Learned estimates of DFT results for real and hypothetical materials

Crystal  Theory  Remark  Φm,eff [eV]
crystalline Pd on amorphous HfSiO4  ML-r²SCAN  a learned potential made the glass; this method failed a lab check  5.40
crystalline Ru3Ir on amorphous ZrO2  ML-r²SCAN  a learned potential made the glass; this method failed a lab check  4.67
IrZn electrode on amorphous ZrO2  ML-r²SCAN  a learned potential made the glass; this method failed a lab check  4.08
crystalline Cr3Nb electrode on amorphous HfO2  ML-r²SCAN  a learned potential made the glass; this method failed a lab check  3.86